Estimates from a network trained on simulations for real and hypothetical materials.

Ag2Ge3Te4 (C2/m) | ML-HSE | estimated lowest direct energy gap with spin–orbit effects: 0.73 eV
GeMg2Rh (R3m) | ML-r²SCAN | density of states at the Fermi level: 0.263 per eV per atom
C2InNb4Sn (P-6m2) | ML-r²SCAN | ε2^inter(1.25 eV): 26.3
Al9LaNi2 (R-3m) | ML-r²SCAN | reflectivity for light of wavelength 650 nm: 65.9 %
AlIr3Y4 (P4/mmm) | ML-r²SCAN | atomization energy per atom: 5.94 eV/atom
Ca2CoOs2PtSi4 (Cmmm) | ML-r²SCAN | reflectivity for light of wavelength 650 nm: 46.0 %
K8N2Se (I41md), Se-on-N antisite defect | ML-r2SCAN with HSE06 band edges (remark: further charges may be stable) | donor level (1+/0) below Ec: 0.05 eV
Al4GaMn2Ni3Rh5 (I-4) | ML-r²SCAN | characteristic Debye temperature Θ: 445 K